Machine-learning estimates for materials that may not exist (not first-principles results).

According to ML-DFT (r2SCAN), CaAsO4·H2O [P-1] (at 300 K) has a lattice thermal conductivity κ_pure of isotopically pure material of 2.6 W m⁻¹ K⁻¹.
At the ML-DFT (r2SCAN) level, Ta9GaB2N [P4/mmm] shows a shear elastic modulus of 115 GPa.
At the ML-DFT (r2SCAN) level, a (10-1) slab of TlFe2S3 [P21/m] (from the bulk band edges) shows a VBM depth below vacuum of 5.5 eV.
According to ML-DFT (r2SCAN), a (001) slab of CsLuMgS3 [Cmcm] has a surface energy γ of 0.4 J m-2.
According to ML-DFT (r2SCAN), the (010) surface of Pd5Zn2P [Pbam] has a surface energy γ of 1.3 J m-2.
According to ML-DFT (r2SCAN), RhTe on InAs(001) has a specific interfacial energy of 0.5 J m-2.
At the ML-DFT (r2SCAN) level, amorphous SiO2/HfO2 with a mixed-oxide dipole layer (75% P, 25% Ca) (remark: a learned potential made the glass; this method failed a lab check; the HfO2 is largely crystalline) shows a threshold-voltage change (ΔVTH) of -0.55 V.
At the ML-r2SCAN+rVV10 level, a (001) slab of Dy3Cd3CuRu2 [P2/m] shows a surface energy γ of 1.2 J m-2.
According to ML-DFT (r2SCAN), AuPt on amorphous HfO2 (remark: a learned potential made the glass; this method failed a lab check) has a WF_eff of 5.1 eV.
According to ML-r2SCAN+rVV10, the (001) surface of Nb2BC [Cmcm] has a surface energy γ of 3.1 J m-2.
According to ML-DFT-PBEsol, ScCoC2 [Amm2] has a shear elastic modulus of 106 GPa.
According to ML-r2SCAN with hybrid band edges, a-Hf0.9Sc0.1O1.95 on top of WSe2 monolayer (remark: a learned potential made the glass; this method failed a lab check) has a conduction-edge offset (Hf0.9Sc0.1O1.95 minus WSe2) of 1.6 eV.
According to ML-r2SCAN+rVV10 with HSE06 band edges, RuAl(110) on top of α-silicon nitride-type Si3N4(0001) has an n-SBH of 4.0 eV.
At the ML-hybrid DFT (HSE06) level, MgCa6Te7 [R3] shows an estimated VBM–CBM gap of 2.6 eV.
According to ML-r2SCAN with HSE06's shift, a-(TiO2)0.763(GeO2)0.206(Lu2O3)0.031 (remark: a learned potential made the glass; this method failed a lab check) has an estimated band gap energy by the Tauc method of 4.2 eV.
At the ML-r2SCAN+rVV10 level, SrLaAgTe3 [C2/m] shows an electron effective mass m* of 0.4 m_0.